Estimates for ideal, clean interfaces

[surrogate r2SCAN+rVV10] ZrH2 (101)/Ti5Al2C3 (0001) junction: interface separation energy = 3.03 J m⁻²
[surrogate r2SCAN+rVV10] Fd-3m LaMg2(100) on Fm-3m MgSe(100) (remark: this method failed a lab check: work of separation): interface separation energy = 0.86 J m⁻²
[surrogate r2SCAN+rVV10] Na3OCl (110)/CuInS2 (110) junction: interface separation energy = 0.7 J m⁻²
[surrogate r2SCAN+rVV10] Cmcm ScGe(111) on P63/mmc Mg(0001): interface separation energy = 1.42 J m⁻²
[surrogate r2SCAN+rVV10] Au(111) on HfO2(210) (polar orthorhombic hafnia structure) (remark: this method failed a lab check: a work of adhesion's change between two substrates): work of interfacial separation per unit area = 0.88 J m⁻²
[surrogate r2SCAN+rVV10] Mg (10-11)/V6Si5 (010) junction: interface separation energy = 2.27 J m⁻²
[surrogate r2SCAN+rVV10] ZrRu (110)/Nd2O2Se (01-11) junction (remark: this method failed a lab check: work of separation): interface separation energy = 1.67 J m⁻²
[surrogate r2SCAN+rVV10] Zr3Ge (100)/TmMg (100) junction: interface separation energy = 2.79 J m⁻²
[surrogate r2SCAN+rVV10] Sc3InN (110)/monoclinic MoO2 (10-1) junction: interface separation energy = 2.68 J m⁻²
[surrogate r2SCAN+rVV10] I4/mmm TiAl3(112) on Pm-3m NdCd(110): interface separation energy = 2.22 J m⁻²
[surrogate r2SCAN+rVV10] P4/mmm FePt(101) on Pm-3m ZrRh3(100): interface separation energy = 4.06 J m⁻²
[surrogate r2SCAN+rVV10] Hf (10-11)/TcP3 (100) junction (remark: this method failed a lab check: work of separation): interface separation energy = 3.91 J m⁻²
[surrogate r2SCAN+rVV10] LiZn (100)/BaAgP (10-10) junction (remark: this method failed a lab check: work of separation): interface separation energy = 1.16 J m⁻²
[surrogate r2SCAN+rVV10] BaMoO3 (100)/LaInO3 (100) junction (remark: this method failed a lab check: work of separation): interface separation energy = 1.68 J m⁻²
[surrogate r2SCAN+rVV10] LaGa2 (10-11)/Pt (110) junction: interface separation energy = 4.37 J m⁻²
[surrogate r2SCAN+rVV10] Fd-3m ZnRh2O4(100) on P4/nmm PbClF(001): interface separation energy = 1.06 J m⁻²
[surrogate r2SCAN+rVV10] YbPd (111)/Na3Sb (0001) junction (remark: this method failed a lab check: work of separation): interface separation energy = 1.4 J m⁻²
[surrogate r2SCAN+rVV10] CuSe2 (101)/GeS (100) junction (remark: this method failed a lab check: work of separation): interface separation energy = 0.34 J m⁻²
[surrogate r2SCAN+rVV10] Fm-3m ScSe(100) on I-42d ZnCN2(110) (remark: this method failed a lab check: work of separation): interface separation energy = 0.77 J m⁻²
[surrogate r2SCAN+rVV10] C2/m Pt3Si(11-1) on Pnma NdBO3(011) (remark: this method failed a lab check: work of separation): interface separation energy = 1.22 J m⁻²
[surrogate r2SCAN+rVV10] P63/mmc SrIn2P2(0001) on Fm-3m ThO2(111): interface separation energy = 0.77 J m⁻²
[surrogate r2SCAN+rVV10] TaSe3 (10-2)/LaPb3 (110) junction: interface separation energy = 1.27 J m⁻²
[surrogate r2SCAN+rVV10] bcc W (100)/FeF2 (001) junction (remark: this method failed a lab check: work of separation): interface separation energy = 2.58 J m⁻²
[surrogate r2SCAN+rVV10] δ-NbN (100)/ZnAl2Te4 (100) junction (remark: this method failed a lab check: work of separation): interface separation energy = 0.6 J m⁻²